crystal & space group & theory & RMS Fermi velocity [×10⁵ m/s] \\
\hline
tetragonal VMo$_2$Ru$_9$ & P4/mmm, no. 123 & ML-r2SCAN & 4.75 \\
monoclinic TaTi$_{12}$V$_3$Ir$_4$ & P2, no. 3 & ML-r2SCAN & 1.76 \\
La5Sc5Ni3Se2 & P4/mmm & ML-r2SCAN & 2.39 \\
monoclinic YNb$_3$Mg$_8$ & Cm, no. 8 & ML-r2SCAN & 2.89 \\
orthorhombic Ca$_2$MgTiZn$_2$Ir$_4$ & Imm2, no. 44 & ML-r2SCAN & 4.22 \\
tetragonal Sc$_2$OsW$_5$Ge$_2$ & P4/mbm, no. 127 & ML-r2SCAN & 3.34 \\
Y5In2Ga & Pbam & ML-r2SCAN & 2.35 \\
triclinic Ti$_5$Nb$_4$SiSb$_5$ & P1, no. 1 & ML-r2SCAN & 2.07 \\
Mn2Co2RhPtAl2 & P-4m2 & ML-r2SCAN & 5.38 \\
Ag1 Fe1 Mg2 N1 & P4/mmm, no. 123 & ML-r2SCAN & 4.82 \\
Sr5Ca5Nb3Sn6Bi9 & Immm & ML-r2SCAN+rVV10 & 3.36 \\
tetragonal AlPdPtGa & I-4m2, no. 119 & ML-r2SCAN & 8.7 \\